Estimated by a model fitted to DFT

Q: What does ML-predicted r2SCAN+rVV10 give for P-3m1 Ba3MgNb2O9(11-20) on Fd-3m C(110)?
A: The work of separation is 1.7 J/m2.

Q: What does ML-predicted r2SCAN+rVV10 give for Fm-3m LiI(100) on Pnnm OsSb2(101)?
A: The work of separation is 0.45 J/m2.

Task: estimate the ML-predicted r2SCAN+rVV10 result for cubic Si(100)/tetragonal Rb2HgO2(001).
Answer: work of separation 0.29 J/m2

Q: What does ML-predicted r2SCAN+rVV10 give for the Ru(0001)/TeO2(101) (paratellurite type) interface (remark: this method failed a lab check: a work of adhesion's change between two substrates)?
A: The work of separation is 1.39 J/m2.

Task: estimate the ML-predicted r2SCAN+rVV10 result for TiSi2(010) [Cmcm]/cubic YPd3(111).
Answer: work of separation 3.27 J/m2

Q: What does ML-predicted r2SCAN+rVV10 give for L12 CuAu3(100)/orthorhombic Ir2Si(100)?
A: The work of separation is 3.55 J/m2.

Q: What does ML-predicted r2SCAN+rVV10 give for orthorhombic MgGeN2(010)/pyroxene-type BiGaO3(001)?
A: The work of separation is 1.81 J/m2.

Q: What does ML-predicted r2SCAN+rVV10 give for orthorhombic TaNi3(010)/cubic MgPd(110)?
A: The work of separation is 3.46 J/m2.

Q: What does ML-predicted r2SCAN+rVV10 give for cubic TmAu(111)/TiSi2(010) [Cmcm]?
A: The work of separation is 2.75 J/m2.

Task: estimate the ML-predicted r2SCAN+rVV10 result for bcc Ra(110)/trigonal Ti3O(0001).
Answer: work of separation 1.63 J/m2

Task: estimate the ML-predicted r2SCAN+rVV10 result for orthorhombic Ag2GeS3(110)/cubic TbNiSb(110).
Answer: work of separation 1.6 J/m2

Q: What does ML-predicted r2SCAN+rVV10 give for rhombohedral Bi(0001)/orthorhombic TlF3(101) (remark: this method failed a lab check: work of separation)?
A: The work of separation is 1.27 J/m2.

Q: What does ML-predicted r2SCAN+rVV10 give for I4/mcm Zr2Ni(101) on Pbca ZnSb(010) (remark: this method failed a lab check: work of separation)?
A: The work of separation is 2.61 J/m2.

Q: What does ML-predicted r2SCAN+rVV10 give for hexagonal Ta2AlC(0001)/orthorhombic Sr2Si(100) (remark: this method failed a lab check: work of separation)?
A: The work of separation is 1.39 J/m2.

Q: What does ML-predicted r2SCAN+rVV10 give for Pm-3m LaSn3(110) on Cmcm ScSi(001)?
A: The work of separation is 1.58 J/m2.

Task: estimate the ML-predicted r2SCAN+rVV10 result for hexagonal Pt2Ge(10-11)/orthorhombic RuSb2(010) (remark: this method failed a lab check: work of separation).
Answer: work of separation 2.14 J/m2

Task: estimate the ML-predicted r2SCAN+rVV10 result for hexagonal Mg(0001)/cubic BaO(100) (remark: this method failed a lab check: work of separation).
Answer: work of separation 0.63 J/m2

Q: What does ML-predicted r2SCAN+rVV10 give for orthorhombic PbO(100)/monoclinic Pb2O3(10-2)?
A: The work of separation is 0.43 J/m2.

Task: estimate the ML-predicted r2SCAN+rVV10 result for tetragonal ZrSiS(001)/hexagonal Nb2GaC(0001).
Answer: work of separation 2.75 J/m2

Q: What does ML-predicted r2SCAN+rVV10 give for hexagonal Ti2InN(0001)/cubic PrB6(111)?
A: The work of separation is 4.12 J/m2.

Q: What does ML-predicted r2SCAN+rVV10 give for the Pb(111)/NaTaO3(001) (orthorhombic perovskite type) interface (remark: this method failed a lab check: a work of adhesion's change between two substrates)?
A: The work of separation is 0.37 J/m2.

Q: What does ML-predicted r2SCAN+rVV10 give for P-62m TaN(11-20) on Pm-3m VRh3(110)?
A: The work of separation is 3.36 J/m2.

Q: What does ML-predicted r2SCAN+rVV10 give for Pm-3m Ti3AlC(100) on I-42m V3S(100)?
A: The work of separation is 3.38 J/m2.

Q: What does ML-predicted r2SCAN+rVV10 give for Fd-3m ZrW2(111) on Im-3m Mo(110)?
A: The work of separation is 6.05 J/m2.

Task: estimate the ML-predicted r2SCAN+rVV10 result for tetragonal Mo5Si3(110)/scheelite-type SrZnF4(112) (remark: this method failed a lab check: work of separation).
Answer: work of separation 1.29 J/m2

Task: estimate the ML-predicted r2SCAN+rVV10 result for cubic ZrRh3(100)/tetragonal PaAs2(001).
Answer: work of separation 4.48 J/m2

Q: What does ML-predicted r2SCAN+rVV10 give for hcp Er(10-11)/orthorhombic Ni3B(010)?
A: The work of separation is 4.38 J/m2.

Q: What does ML-predicted r2SCAN+rVV10 give for B2 HoMg(100)/tetragonal TiAl3(101)?
A: The work of separation is 2.84 J/m2.

Q: What does ML-predicted r2SCAN+rVV10 give for R-3m Bi2Te2S(0001) on R-3m Bi2Te2Se(0001)?
A: The work of separation is 0.3 J/m2.

Task: estimate the ML-predicted r2SCAN+rVV10 result for trigonal Ni2In3(01-11)/D88 Ti5Si3(0001).
Answer: work of separation 2.83 J/m2

Q: What does ML-predicted r2SCAN+rVV10 give for the AgMg(110)/BaWO4(101) (scheelite type) interface (remark: this method failed a lab check: a work of adhesion's change between two substrates)?
A: The work of separation is 0.47 J/m2.

Q: What does ML-predicted r2SCAN+rVV10 give for Fd-3m SrPd2(100) on I4/mmm TaNi2(001)?
A: The work of separation is 3.15 J/m2.